Estimated by a model fitted to DFT

ML-hybrid DFT (HSE06) run on 2H-WSe2 (space group P63/mmc), Fe on W's site next to Si on Se's site finished: association energy (positive if bound) for (Fe_W-Si_Se)¹⁺ from Fe_W⁰ + Si_Se⁰ + h⁺ = 0.39 eV
ML-predicted hybrid DFT (HSE06) run on zinc blende CdTe, pair made of Co at an interstitial site and an In-on-Cd substitution (Coᵢ–In_Cd) finished: association energy (positive if bound) for (In_Cd-Coᵢ)⁰ from In_Cd¹⁺ + Coᵢ¹⁺ + 2 e⁻ = -0.23 eV
surrogate hybrid DFT (HSE06) run on hexagonal GaN, pair made of vanadium at an interstitial site and Be at an interstitial site finished: association energy (positive if bound) for (Beᵢ-vanadiumᵢ)¹⁺ from Beᵢ²⁺ + vanadiumᵢ⁰ + e⁻ = 1.12 eV
surrogate hybrid DFT (HSE06) run on β-Si3N4 (space group P63/m), Re on Si's site next to Sc on Si's site (remark: shallow levels aren't counted) finished: trap level Et − Ev (2-/3-) = 5.62 eV
ML-estimated DFT (r2SCAN) run on wurtzite AlN, Pd hopping between interstitial positions, q = +1 finished: migration barrier = 0.92 eV
ML-predicted hybrid DFT (HSE06) run on 2H-MoS₂ (space group P6₃/mmc), pair made of a C-on-Mo substitution and an As-on-Mo substitution (C_Mo–As_Mo) (remark: shallow levels aren't counted) finished: trap level Et − Ev (0/1-) = 0.32 eV
ML-estimated hybrid DFT (HSE06) run on polar orthorhombic HfO₂ (space group Pca2₁), pair made of a Lu-on-Hf substitution and a Cd-on-Hf substitution (Lu_Hf–Cd_Hf) (remark: shallow levels aren't counted) finished: trap level Et − Ev (0/1-) = 0.88 eV
ML-estimated hybrid DFT (HSE06) run on diamond cubic Si (space group Fd3̄m), pair made of vanadium at an interstitial site and a substitutional In dopant (remark: shallow levels aren't counted) finished: trap level Et − Ev (1+/0) = 0.85 eV
ML-estimated hybrid DFT (HSE06) run on 4H-SiC (space group P63mc), B on Si's site next to Mo on C's site finished: association energy (positive if bound) for (B_Si-Mo_C)¹⁺ from B_Si¹⁻ + Mo_C²⁺ = 2.59 eV
estimated hybrid DFT (HSE06) run on diamond-cubic Ge (space group Fd-3m), P on Ge's site next to S on Ge's site finished: association energy (positive if bound) for (P_Ge-S_Ge)¹⁻ from P_Ge¹⁺ + S_Ge⁰ + 2 e⁻ = 0.94 eV
ML-predicted hybrid DFT (HSE06) run on zinc blende GaAs (space group F4̄3m), pair made of a N-on-As substitution and a F-on-As substitution (N_As–F_As) finished: association energy (positive if bound) for n-type limit, EF = Ec = 0.46 eV
surrogate hybrid DFT (HSE06) run on corundum (Al₂O₃), pair made of a Sn-on-Al substitution and a Be-on-Al substitution (Sn_Al–Be_Al) (remark: shallow levels aren't counted) finished: trap level Et − Ev (2+/1+) = 0.48 eV
ML-hybrid DFT (HSE06) run on zinc-blende GaP (space group F-43m), Si on Ga's site next to interstitial Cr (remark: shallow levels aren't counted) finished: trap depth Ec − Et (1+/0) = 0.38 eV
ML-hybrid DFT (HSE06) run on HfZrO4 (space group Pc), Sr on Hf's site next to interstitial Fe, an ordered alloy finished: association energy (positive if bound) for (Sr_Hf-Feᵢ)⁴⁻ from Sr_Hf²⁻ + Feᵢ²⁻ = -0.03 eV
ML-predicted hybrid DFT (HSE06) run on quartz (SiO₂) (space group P3₂21), pair made of a B-on-Si substitution and an As-on-Si substitution (B_Si–As_Si) (remark: shallow levels aren't counted) finished: trap level Et − Ev (1+/0) = 0.73 eV
estimated hybrid DFT (HSE06) run on zinc blende ZnTe, diffusion of the I_Te-V_Te complex, q = +1 finished: migration barrier = 2.07 eV
ML-estimated hybrid DFT (HSE06) run on anatase TiO₂, diffusion of the Br_O-V_O complex, q = +3 finished: migration barrier = 1.97 eV
ML-predicted DFT (r2SCAN) run on zinc blende ZnS, Nb hopping between interstitial positions, q = +4 finished: migration barrier = 1.6 eV
ML-predicted hybrid DFT (HSE06) run on wurtzite ZnO (space group P63mc), As on Zn's site next to Cu on Zn's site (remark: shallow levels aren't counted) finished: trap depth Ec − Et (3+/2+) = 1.46 eV
estimated hybrid DFT (HSE06) run on rock salt MgO, pair made of the Mg vacancy and a C-on-O substitution (V_Mg–C_O) (remark: shallow levels aren't counted) finished: trap level Et − Ev (0/1-) = 3.66 eV
ML-predicted hybrid DFT (HSE06) run on 2H-WS₂, pair made of a Mo-on-W substitution and a Ba-on-W substitution (Mo_W–Ba_W) finished: association energy (positive if bound) for (Ba_W-Mo_W)¹⁻ from Ba_W¹⁻ + Mo_W⁰ = 0.06 eV
estimated hybrid DFT (HSE06) run on CuAu-I ordered InGaAs2 (space group P-4m2), Sc on Ga's site next to Sc on Ga's site, an ordered alloy finished: association energy (positive if bound) for (Sc_Ga-Sc_Ga)⁰ from Sc_Ga⁰ + Sc_Ga⁰ = -0.03 eV
ML-estimated hybrid DFT (HSE06) run on m-ZrO₂, pair made of Fe at an interstitial site and an Al-on-Zr substitution (Feᵢ–Al_Zr) (remark: shallow levels aren't counted) finished: trap level Et − Ev (0/1-) = 4.11 eV
estimated hybrid DFT (HSE06) run on beta-Ga₂O₃, pair made of Be at an interstitial site and an In-on-Ga substitution (Beᵢ–In_Ga) (remark: shallow levels aren't counted) finished: trap depth Ec − Et (2+/0) = 0.19 eV